Machine-learning estimates, not calculations

ML-r2SCAN+rVV10 predicts that t-ZrO2 (001) on a CaF2 (110) substrate has a W_sep of 0.99 J m⁻².
ML-r2SCAN+rVV10 gives HoRh (100) on a TaC (100) substrate a W_sep of 3.2 J m⁻².
ML-r2SCAN+rVV10 gives BaHI (001) on an Y2GeO5 (10-1) substrate a W_sep of 0.44 J m⁻².
ML-r2SCAN+rVV10 gives LuTaO4 (010) on a BaGeF6 (10-10) substrate a W_sep of 0.64 J m⁻².